According to ML-r2SCAN+rVV10, monoclinic HfO$_2$(11-1) with a TaSi$_2$(10-10) overlayer (remark: this method failed a lab check) has a work of separation (WoS) of 1.79 J m⁻².

At the ML-r2SCAN level, hexagonal Sc$_5$B$_3$ (P6$_3$/mcm) shows an ω$_p$ of 2.00 eV.

According to ML-r2SCAN, orthorhombic ZrCaO$_3$ (Pnma) has an average lattice thermal conductivity κ$_L$ at room temperature without isotope scattering (Boltzmann transport equation, r2SCAN) of 4.5 W m⁻¹ K⁻¹.

According to ML-r2SCAN+rVV10, W(110) on a Sr-terminated SrVO$_3$(001) (cubic perovskite type) substrate (remark: this method failed a lab check) has an interfacial cleavage energy of 1.38 J m⁻².

According to ML-r2SCAN, Zr$_{34}$Cu$_{29}$Y$_{29}$B$_8$ glass (at.%) (remark: a learned potential made the glass) has a formation energy relative to the pure elements of -0.05 eV atom⁻¹.

At the ML-r2SCAN+U level, orthorhombic SeInF$_4$ (Cmmm) shows a CBM effective mass of 0.95 m_0.

At the ML-r2SCAN+rVV10 level, monoclinic C$_{14}$H$_{19}$NO$_5$S (P2$_1$) shows an effective mass of a hole (m*$_h$) of 11.3 m_0.

According to ML-HSE06 with spin-orbit coupling where it matters, averaged at 300 K, over all directions, triclinic Pb$_4$Ca$_2$BaS$_7$ (P1) has an average hole effective mass (HSE06) of 0.50 m_0.